Estimates, from a fitted model

compound | ML-estimated band gap [eV]
Li1.884Si1.885B0.06O4.939 | 8.1
NaFeC3N3 | 3.4
Al₀.₉₅B₀.₀₅Sb | 1.5
Li₂.₇As₀.₈Se₀.₃ | 2.1
K3YbSi1.5Ge0.5O7 | 4.0
LaAgSiC2O8 | 4.8
RbAl₀.₁₁Mo₁.₈₉O₆ | 2.8
Li₂SeS₃ | 2.2
Al₀.₉In₀.₁As₀.₅₅₆Sb₀.₄₄₄ | 1.6
Ba₃Zn₁.₄Cd₀.₆As₄ [C2/m] | 0.48
Cu₀.₁Li₀.₉GaO₂ | 3.1
Mn₀.₈Co₀.₂O | 3.3
Ba2Nd0.95NbSm0.05O6 | 3.9
Cu₂Sn₀.₅₇Si₀.₄₃S₃ | 1.4
Ga₀.₄In₀.₆N | 1.6
Li₀.₀₄K₀.₉₆IO₄ [I4₁/a] | 3.6
MgCl₂O₆ | 7.8
LaHSe0.25S0.75 | 2.3
Ni₂H₂SO₅I₂ | 2.6
HgZn₃S₄ | 2.4
Pb₀.₉₅Li₀.₀₅Te₀.₅₅Se₀.₃₅S₀.₁ | 0.40
Cs₀.₉₄Rb₀.₀₆GeI₃ | 1.6
Nd₁.₇₂Sm₀.₂₈S₃ | 2.3
H₄Pb₀.₈₅Ba₀.₁₅I₃N | 2.4
La₁.₃Ti₀.₇O₂.₂₈N₀.₆₆ [Imma] | 2.4
Ag₁.₉Na₀.₁In₂GeS₆ [Cc] | 2.3
K3AsS11P2 | 2.6
Pd₃Bi₄Ga₃Rb₃Se₁₅ | 1.1
Bi₁.₃₆Sb₀.₆₄Te₁.₇Se₁.₃ [R3̄m] | 0.22
CdBaSiSe₄ | 3.0
PbS₂ | 1.1
ZnAs₂MoO₇ | 3.3